Compound & Space group & Case & Theory & Remark & Result \\
\hline
NaCa$_2$ & P4/nmm, no. 129 & - & ML-DFT-r2SCAN & - & Pugh's ratio B/G 2.1 \\
La$_2$Dy$_4$Ga$_9$SiGe$_2$ & Cm, no. 8 & - & ML-DFT-r2SCAN & - & minimum unscreened plasma energy over polarizations 2.7 eV \\
CuMn$_2$SbO$_6$ & R3, no. 146 & - & ML-DFT-r2SCAN & - & ρλ product along the least favorable axis 158 ×10⁻¹⁶ Ω m² \\
Co$_2$AgRh$_2$S$_8$ & F$\bar{4}$3m, no. 216 & - & ML-DFT-r2SCAN & - & reflectance (λ = 650 nm) 39 % \\
Y$_3$Ni$_2$IrAl$_3$ & P$\bar{6}$2m, no. 189 & - & ML-DFT-r2SCAN & - & absorptive part of the interband relative permittivity at 2 eV 16 \\
TcSiO$_4$ & Cmmm, no. 65 & - & ML-DFT-r2SCAN & - & 66 component of the elastic stiffness tensor in Voigt notation 63 GPa \\
BiHfSnO6 & P42nm & - & ML-DFT-r2SCAN & - & imaginary permittivity ε″ at 633 nm 2 \\
Ba$_2$PdO$_4$ & Pbam, no. 55 & - & ML-DFT-r2SCAN & - & polaronic binding energy of a conduction electron 128 meV \\
LaVPd3 & P63/mmc & - & ML-r2SCAN+rVV10 & - & total DOS at the Fermi energy 0.7 per eV per atom \\
Sr$_3$La$_4$O$_9$ & R3, no. 146 & - & ML-r2SCAN shifted to the HSE06 gap & - & n (E ∥ c, λ = 589 nm) 1.9 \\
MgAg$_2$S$_2$ (0001) surface & P$\bar{3}$m1, no. 164 & from the bulk band edges & ML-DFT-HSE06 & - & E$_{vac}$ − E$_{CBM}$ 3.8 eV \\
β-Hg(IO$_3$)$_2$ & - & - & ML-r2SCAN+SOC & - & bandgap (r2SCAN, SOC included) 3.2 eV \\
Ba2Si3O8 & P21/c & C on O's site & ML-r2SCAN with HSE06 band edges & further charges may be stable & (0/-) charge transition level below the CBM 2.9 eV \\
Sr3Np3Pd6S14 & C2 & - & ML-r2SCAN shifted to the HSE06 gap & - & optical absorption edge at 10 μm⁻¹ (direct transitions only) 1.7 eV \\
BaZn2Cd2Se5 & I-4m2 & neutral Cd vacancy, Cd-rich & ML-r2SCAN+rVV10 & - & defect formation energy (no ionic relaxation) 3.5 eV \\
Cs3PbCd2F9 & P-3m1 & - & ML-r2SCAN shifted to the HSE06 gap & - & refractive index in the long-wavelength limit 1.6 \\